Estimates, from a fitted model

Columns: ML-estimated refractive index; ML-estimated shear modulus [gigapascals]; ML-estimated formation enthalpy [eV/atom]; ML-estimated bulk modulus K [GPa]; ML-estimated linear thermal expansivity [×10⁻⁶ K⁻¹]
monoclinic CsCr(SiO3)2 [C2/c] is 1.76 53 -2.82 90 9.0
B0.6O0.4 is 2.02 80 -1.63 94 8.4
Gd2SeS2 is 2.65 33 -2.35 68 10.7
SrAg2IF3 is 1.87 15 -2.13 44.7 23.3
strontium beryllium aluminum oxide Sr3BeAl6O13 is 1.65 49 -3.42 98 7.6
cesium strontium nickel chloride CsSr0.05Ni0.95Cl3 is 1.72 10 -1.64 21.7 29.5
KAg(ON)2 is 1.73 9 -0.44 21.1 33.4
BaBr4F16 is 1.55 6.6 -1.45 12.8 34.2
Sr3Mg9Ti3BN13 is 2.37 63 -1.20 110 9.6
K2Zn2(SeO4)3 is 1.64 20 -1.32 34.8 21.3
GeNF6 is 1.33 6.9 -1.63 10.0 26.8
CaSrGeO4 is 1.74 46 -2.89 88 10.1
K2V4SeO14 is 1.95 20 -2.08 36.9 20.6
Hg3S2IBr is 2.41 10 -0.39 23.5 28.0
Be0.2Sr0.8O [P63mc] is 1.84 52 -3.06 100 12.1
BiAu2O4F is 2.46 30 -0.69 89 10.7